Learned estimates of DFT results for possibly hypothetical materials (not first-principles results).

[ML-DFT (r2SCAN)] Ag1 Ca2 Cl8 Ga1 [P1]: clamped-ion dielectric permittivity ε(∞) = 2.88
[ML-hybrid DFT (HSE06)] Be6 Ge1 O8 [P-3]: clamped-ion dielectric permittivity ε(∞) = 3.00
[ML-DFT (r2SCAN)] Sr3MoO6 [P21/c]: ε∞ (r2SCAN) = 4.25
[ML-DFT (r2SCAN)] Cd3 Mg1 Rb2 Sc2 Te8 [P1]: ε∞ (r2SCAN) = 6.12
[ML-hybrid DFT (HSE06)] Se6 Ta3 Y1 [Amm2]: clamped-ion dielectric permittivity ε(∞) = 12.2
[ML-DFT (r2SCAN)] Bi2PoO4Se [P4/mmm]: clamped-ion dielectric permittivity ε(∞) = 10.1
[ML-DFT (r2SCAN)] Ag1 In2 Li1 Te4 [Pna21]: clamped-ion dielectric permittivity ε(∞) = 7.60
[ML-hybrid DFT (HSE06)] AgZnInTe3 [C222]: clamped-ion dielectric permittivity ε(∞) = 8.3
[ML-DFT (r2SCAN)] KScSiS4 [P21]: ε∞ (r2SCAN) = 4.55
[ML-DFT (r2SCAN)] Li2 Si1 Te3 [P61]: ε∞ (r2SCAN) = 5.87
[ML-DFT (r2SCAN)] Ba4 Cu1 O12 W2 Y1 [P4/mmm]: ε∞ (r2SCAN) = 5.44
[ML-DFT (r2SCAN)] Ga5 Te8 Tl1 [P2]: clamped-ion dielectric permittivity ε(∞) = 9.8